Calculated results with some random noise added

polar orthorhombic HfO2, Y_Hf-Zr_Hf pair by approximate HSE06 -> ε(+1/0) measured down from the conduction band edge 6.22 eV
zinc-blende CdTe, In atom at an interstitial site carrying total charge +3 by approximate r2SCAN (remark: In r2SCAN a form with the displaced host atom further from the guest, or the host further rearranged, lies up to 0.6 eV below the lowest compact form) -> migration barrier (in all three dimensions) 1 eV
HfZrO4 in Pc, migration of interstitial Pt, ordered ferroelectric, charge +2 by approximate r2SCAN -> hopping barrier for long-range diffusion (along [1 0 0]) 2.16 eV
monoclinic ZrO2, nearest-neighbour pair of the O monovacancy and an interstitial H atom by approximate HSE06 -> binding energy (attraction positive) for v_O(+2) + H_i(+1) → v_O–H_i(+3) 0.16 eV
rutile TiO2, gallium on the titanium site by approximate HSE06 (remark: sensitive to the host's soft mode) -> E_C − ε(+1/0) 3.06 eV
α-Al2O3, nearest-neighbour pair of a single Ge atom replacing Al and substitutional Ga on the Al site by approximate HSE06 (remark: some electrons of Ga_Al–Ge_Al(-3) may be the host's own; some electrons of Ga_Al(-2) may be the host's own) -> association energy for Ga_Al(-2) + Ge_Al(-1) → Ga_Al–Ge_Al(-3) -0.29 eV
BN in F-43m, S_N-V_N pair by approximate HSE06 (remark: S_N–v_N(0) can rearrange into a lower defect; S_N–v_N can rearrange into a lower defect; v_N can rearrange into a lower defect) -> neutral-state association energy 3.96 eV
beta-Si3N4 in P63/m, complex of a Si_N substitution and a vacancy on the N site by approximate HSE06 -> transition level above valence band (+2/+1) 1.44 eV